Crystal & Space group & Theory & Remark & Result \\
\hline
perovskite calcium tin oxide & - & ML-r2SCANh & - & electronic contribution to the dielectric constant 3.78 \\
Sc3Sr2V(100) surface & P-421m & ML-r2SCAN+rVV10 & - & work function Φ 2.79 eV \\
Cu4CrTe4 & C2 & ML-HSE06 & - & estimated band gap E_g 0.00 eV \\
film of Ir3Zr on amorphous HfO2 & - & ML-r²SCAN & a learned potential made the glass; this method failed a lab check & effective work function (EWF) 4.28 eV \\